Learned estimates of DFT results:

Task: estimate the ML-r2SCAN+D4 result for platinic oxide(001) (No. 61).
Answer: ionization energy 6.9 eV

Task: estimate the ML-r2SCAN result for V₇Li₇Ge₈TeS₂₉(010) (No. 25).
Answer: ionization energy 5.5 eV

Task: estimate the ML-r2SCAN result for the (001) surface of Cu6TaNbS8 (P-4m2).
Answer: ionization energy 4.8 eV

Task: estimate the ML-r2SCAN result for BiRb₂C₂(101̄0) (No. 164).
Answer: ionization energy 2.1 eV

Q: What does ML-r2SCAN+rVV10 give for the (001) surface of TlAg2CuTe2 (P21/m)?
A: The ionization energy is 3.9 eV.

Q: What does ML-r2SCAN give for the (021) surface of ZnPt3O6 (Cmmm)?
A: The ionization energy is 5.9 eV.

Q: What does ML-r2SCAN+U+rVV10 give for TlNaF₄(213̄0) (No. 186)?
A: The ionization energy is 9.0 eV.

Task: estimate the ML-r2SCAN result for the (20-1) surface of K2SnSe3 (P-1).
Answer: ionization energy 5.0 eV

Q: What does ML-r2SCAN give for Zr₃Si₂S₁₀(110) (No. 15)?
A: The ionization energy is 6.5 eV.

Q: What does ML-r2SCAN give for Mn₂K₂Si₃O₉(010) (No. 7)?
A: The ionization energy is 3.9 eV.

Q: What does ML-r2SCAN+U give for VCo₂O₅(001) (No. 15)?
A: The ionization energy is 6.2 eV.

Q: What does ML-r2SCAN give for Ba₂SiAs₄(102) (No. 122)?
A: The ionization energy is 3.6 eV.

Q: What does ML-r2SCAN+rVV10 give for GaInSe₃(101̄2) (No. 159)?
A: The ionization energy is 6.0 eV.

Q: What does ML-r2SCAN give for the (001) surface of Mg3Br2F4 (I4/mmm)?
A: The ionization energy is 7.8 eV.

Task: estimate the ML-r2SCAN+rVV10 result for the (101) surface of MgCl2 (I41/acd).
Answer: ionization energy 8.0 eV

Q: What does ML-r2SCAN give for SrNa₂P₄O₁₂(100) (No. 39)?
A: The ionization energy is 7.0 eV.

Q: What does ML-r2SCAN give for GdLaCl₄Br₂(101̄) (No. 5)?
A: The ionization energy is 7.9 eV.

Task: estimate the ML-r2SCAN+rVV10 result for In₄Li₃N₄(415̄0) (No. 160).
Answer: ionization energy 3.9 eV

Q: What does ML-r2SCAN+D4 give for the (10-12) surface of ScBeCCl (P63mc)?
A: The ionization energy is 4.2 eV.

Task: estimate the ML-r2SCAN result for Ru₃LuO₉(001) (No. 11).
Answer: ionization energy 6.6 eV

Task: estimate the ML-r2SCAN+D4 result for the (20-21) surface of Li6ThZr2N6 (P-31m).
Answer: ionization energy 3.2 eV

Q: What does ML-r2SCAN+rVV10 give for Ga₄CdSb₄S(101̄1) (No. 160)?
A: The ionization energy is 4.9 eV.

Q: What does ML-r2SCAN give for the (-111) surface of Y2Ga3Al3(BO3)8 (P1)?
A: The ionization energy is 6.9 eV.

Task: estimate the ML-r2SCAN+rVV10 result for Ag₃Ga₂InZn₃Te₉(100) (No. 5).
Answer: ionization energy 5.2 eV